Within ML-r²SCAN with hybrid band edges, amorphous Ga0.6La0.4O1.5 on 4H-SiC (remark: a learned potential made the glass; this method failed a lab check) is found to have an electron barrier of -0.13 eV.

Mg<sub>0.6</sub>Hf<sub>0.4</sub>O<sub>1.4</sub> on a 4H-SiC substrate was studied in ML-r²SCAN with hybrid band edges (remark: a learned potential made the glass; this method failed a lab check), where its electron barrier equals 0.53 eV.

Sr<sub>0.9</sub>Ge<sub>0.1</sub>O<sub>1.1</sub> on a SiGe<sub>3</sub> substrate was studied in ML-r²SCAN with hybrid band edges (remark: a learned potential made the glass; this method failed a lab check), where its electron barrier equals 1.48 eV.

Y<sub>0.6</sub>P<sub>0.4</sub>O<sub>1.9</sub> on a monolayer WSe<sub>2</sub> substrate was studied in ML-r²SCAN with hybrid band edges (remark: a learned potential made the glass; this method failed a lab check), where its electron barrier equals 2.60 eV.

Within ML-r²SCAN with hybrid band edges, Zr<sub>0.9</sub>Ta<sub>0.1</sub>O<sub>2.05</sub> on an InGaP<sub>2</sub> substrate (remark: a learned potential made the glass; this method failed a lab check) is found to have an electron barrier of 1.42 eV.

Si<sub>0.8</sub>Tm<sub>0.2</sub>O<sub>1.9</sub> on a monolayer WS<sub>2</sub> substrate was studied in ML-r²SCAN with hybrid band edges (remark: a learned potential made the glass; this method failed a lab check; 4f levels left out), where its electron barrier equals 2.43 eV.

amorphous Si0.8Al0.2O1.63N0.18 on InAlAs2 was studied in ML-r²SCAN with hybrid band edges (remark: a learned potential made the glass; this method failed a lab check), where its electron barrier equals 3.19 eV.

Al<sub>0.8</sub>Ge<sub>0.2</sub>O<sub>1.6</sub> on an InAs substrate was studied in ML-r²SCAN with hybrid band edges (remark: a learned potential made the glass; this method failed a lab check), where its electron barrier equals 3.11 eV.

Within ML-r²SCAN with hybrid band edges, Ca<sub>0.6</sub>Si<sub>0.4</sub>O<sub>1.02</sub>N<sub>0.25</sub> on a Ge substrate (remark: a learned potential made the glass; this method failed a lab check) is found to have an electron barrier of 2.72 eV.

Within ML-r²SCAN with hybrid band edges, Nb<sub>0.7</sub>Ga<sub>0.3</sub>O<sub>2.2</sub> on a GaN substrate (remark: a learned potential made the glass; this method failed a lab check) is found to have an electron barrier of 1.03 eV.

amorphous Zr0.8Ca0.2O1.1N0.47 on GaN was studied in ML-r²SCAN with hybrid band edges (remark: a learned potential made the glass; this method failed a lab check), where its electron barrier equals 0.95 eV.

Within ML-r²SCAN with hybrid band edges, amorphous Sc0.9Hf0.1O1.55 on GaN (remark: a learned potential made the glass; this method failed a lab check) is found to have an electron barrier of 1.70 eV.

amorphous Ga0.8Nb0.2O1.7 on SiGe was studied in ML-r²SCAN with hybrid band edges (remark: a learned potential made the glass; this method failed a lab check), where its electron barrier equals 0.45 eV.

Within ML-r²SCAN with hybrid band edges, NbO<sub>0.8</sub>Cl<sub>0.8</sub> on an InGaAs<sub>2</sub> substrate (remark: a learned potential made the glass; this method failed a lab check) is found to have an electron barrier of 1.62 eV.

La<sub>0.6</sub>Ta<sub>0.4</sub>O<sub>1.9</sub> on an InAs substrate was studied in ML-r²SCAN with hybrid band edges (remark: a learned potential made the glass; this method failed a lab check), where its electron barrier equals 3.34 eV.

ZnCdO<sub>2</sub> on a monolayer WS<sub>2</sub> substrate was studied in ML-r²SCAN with hybrid band edges (remark: a learned potential made the glass; this method failed a lab check), where its electron barrier equals -0.46 eV.

Within ML-r²SCAN with hybrid band edges, amorphous Mg0.6Hf0.4O1.4 on monolayer WSe2 (remark: a learned potential made the glass; this method failed a lab check) is found to have an electron barrier of 2.27 eV.

Within ML-r²SCAN with hybrid band edges, Mg<sub>0.5</sub>Sc<sub>0.5</sub>O<sub>1.5</sub>Y<sub>0.17</sub> on a GaN substrate (remark: a learned potential made the glass; this method failed a lab check) is found to have an electron barrier of 1.49 eV.

ZrO<sub>2</sub> on a SiGe substrate was studied in ML-r²SCAN with hybrid band edges (remark: a learned potential made the glass; this method failed a lab check), where its electron barrier equals 1.47 eV.

amorphous FeHoO3 on Ge7Sn was studied in ML-r²SCAN with hybrid band edges (remark: a learned potential made the glass; this method failed a lab check; 4f levels left out), where its electron barrier equals 2.49 eV.

Within ML-r²SCAN with hybrid band edges, Ti<sub>0.9</sub>Zn<sub>0.1</sub>O<sub>1.9</sub> on a 4H-SiC substrate (remark: a learned potential made the glass; this method failed a lab check) is found to have an electron barrier of -0.36 eV.

Al<sub>0.8</sub>Sm<sub>0.2</sub>O<sub>1.29</sub>N<sub>0.14</sub> on an AlGaAs<sub>2</sub> substrate was studied in ML-r²SCAN with hybrid band edges (remark: a learned potential made the glass; this method failed a lab check; 4f levels left out), where its electron barrier equals 1.35 eV.

Within ML-r²SCAN with hybrid band edges, B<sub>0.8</sub>Al<sub>0.2</sub>O<sub>1.5</sub> on a 4H-SiC substrate (remark: a learned potential made the glass; this method failed a lab check) is found to have an electron barrier of 2.98 eV.

Within ML-r²SCAN with hybrid band edges, Al<sub>2</sub>Sn<sub>2</sub>O<sub>7</sub> on a GaN substrate (remark: a learned potential made the glass; this method failed a lab check) is found to have an electron barrier of -0.14 eV.